Machine-learning estimates, not calculations

Crystal & Symmetry & System & Theory & Migration barrier [eV] \\
\hline
polar orthorhombic hafnium dioxide & - & interstitial Ni (Ni_i) diffusion, 1+ charge state & estimated hybrid DFT (HSE06) & 1.75 \\
wurtzite beryllia & - & interstitial Ru (Ru_i) diffusion, 3+ charge state & ML-estimated DFT (r2SCAN) & 2.48 \\
α-quartz germanium oxide & - & interstitial Pd (Pd_i) diffusion, 1+ charge state & ML-predicted DFT (r2SCAN) & 0.39 \\
bulk 2H-tungsten diselenide & - & interstitial F (F_i) diffusion, 1+ charge state & ML-estimated DFT (r2SCAN) & 1.32 \\
TaN & P-6m2 & Zr migration by the vacancy mechanism, WC-type, on N's site, paired with a vacancy of N & ML-estimated DFT (r2SCAN) & 4.82 \\
YOF & R-3m & W migration by the interstitial mechanism, rhombohedral, charge +2 & ML-DFT (r2SCAN) & 1.78 \\
Co & P63/mmc & B migration by the vacancy mechanism, hcp, on Co's site, paired with a vacancy of Co & ML-estimated DFT (r2SCAN) & 0.76 \\
diamond-cubic germanium & - & interstitial Mg (Mg_i) diffusion, neutral charge state & estimated hybrid DFT (HSE06) & 1.05 \\